Rough figures, taken from calculations and perturbed at random.

Method: approximate r2SCAN+rVV10; property: unrelaxed work of separation; structure: the single-layer MoSi2N4/Ag(111) interface; value: about 0.21 J/m².
Density functional theory with approximate r²SCAN puts the top of the highest hop in which the guest moves for Si migration by the vacancy mechanism in Ti (P63/mmc, hcp, on Ti's site, paired with a vacancy of Ti) at 0.8 eV.
With exchange and correlation described by approximate dielectric-dependent hybrid with spin–orbit coupling, the hole barrier from the first layer into the second for the β-(Al0.375Ga0.625)2O3–β-(Al0.25Ga0.75)2O3 heterointerface on a (−201) β-Al1.5Ga0.5O3 substrate (remark: this method failed a lab check: barrier for holes) is about -0.2 eV.
Within approximate r²SCAN, the lowest energy found relative to the nearest pair (charge -1, 4.31 Å apart) for a vacancy of In next to a vacancy of O in bixbyite In2O3 (Ia-3) comes to about 1.0 eV.
At the approximate r2SCAN+rVV10 with HSE06 band edges level, the valence offset (film less substrate) for an I4/mmm Sm2O2Te(103)/R-3m Bi2Te3(0001) heterostructure (remark: 4f levels left out) is 0.88 eV.
The short answer is that the approximate r²SCAN solute-vacancy binding energy (positive if they attract) for silver-vacancy-assisted migration of silver-site titanium in fcc silver (Fm-3m, no. 225) is about -0.04 eV.
Approximate HSE06 puts the segregation energy (from the interior of In0.25Ga0.75N) for C in place of N at the interface of In0.25Ga0.75N on GaN(0001) (2.85×10¹⁴ per cm²) at about -0.1 eV.
Method: approximate r2SCAN+rVV10 with HSE06 band edges; property: hole barrier; structure: a Fm-3m Pb(100) contact to R-3c IrF3(10-11) (remark: this method failed a lab check: a barrier's change between two metals on one substrate); value: 1.2 eV.
In the case of the In0.4375Al0.375Ga0.1875P–GaAs heterointerface on a (001) GaAs substrate, the electron barrier from the first layer into the second from approximate HSE06 with spin–orbit coupling is about -0.29 eV.
[approximate HSE06] The binding energy (positive if they attract) (between neutral defects) for the hydrogen–yttrium complex (H_i–Y_Zr) in HZO (Pc, no. 7, an ordered alloy) is 4.5 eV.
For the migration barrier (in all three dimensions) for nitrogen diffusing interstitially in rutile germanium dioxide (P42/mnm, no. 136, singly positive), the approximate r²SCAN value is 0.8 eV.
For reference, the approximate r2SCAN+rVV10 with HSE06 band edges valence offset (film less substrate) for a Fm-3m Li2Se(110)/Pnma CaSnO3(010) heterostructure is 2.8 eV.
We report the approximate r²SCAN partition energy (inside Si0.75Ge0.25 less inside Si) for O in an interfacial interstitial site of the Si0.75Ge0.25/Si(001) heterostructure (1.69×10¹⁴ per cm²) (remark: the alloy is an ordered stand-in; a nearly equal site gives another shift) as -0.12 eV.
Entry for the P-for-Ge substitution on the amorphous side of the Ti0.50(Si,Ge)0.50/Si0.5Ge0.5 junction (sample 4, site 3, local environment: 4 Ti, 2 Ge, 1 Si): approximate r2SCAN (Ansatz, unrelaxed) shift of the electron barrier = -0.1 eV.
We consider the vacancy–chlorine complex (V_C–Cl_C) in 4H-silicon carbide (P63mc, no. 186) (remark: Cl_C–v_C(+1) has rearranged away from the named sites; Cl_C–v_C(0) has rearranged away from the named sites), for which the approximate r²SCAN transition level above valence band (+1/0) is about 2.32 eV.
